Estimates for ideal, clean interfaces

1. P4/mmm FePt(001) on P4/nmm HfSiS(001): ML-estimated r²SCAN+rVV10 work of separation W_sep 2.12 J/m²
2. Pt2Si3(0001) covered by HfW2(111): ML-estimated r²SCAN+rVV10 work of separation W_sep 4.54 J/m²
3. LaMg(110) covered by hafnium(0001): ML-estimated r²SCAN+rVV10 work of separation W_sep 2.48 J/m²
4. mercuric fluoride (100) covered by Zr3Te(110): ML-estimated r²SCAN+rVV10 (remark: this method failed a lab check: work of separation) work of separation W_sep 6.11 J/m²